# Neural-network predictions

With ML-r2SCAN meta-GGA, we obtain for Ca3Be on amorphous Al2O3 (remark: a learned potential made the glass; this method failed a lab check) an effective work function of the metal on the dielectric of 3.27 eV.

With ML-r2SCAN+rVV10 with HSE06 band edges, we obtain for the tetragonal AlGaAs₂(112) [zincblende (110)]/cubic MgAl₂O₄(111) heterojunction a valence band offset (AlGaAs₂ relative to MgAl₂O₄) of 2.86 eV.

With ML-HSE06, on the structure from r2SCAN+U, we obtain for Sb₃CrV₄O₁₆ (P2/m) an ε_inf of 5.24.

Calculations on CaMnGe (Pnma) with ML-DD-r2SCANH yield a predicted electronic band gap of 0.54 eV.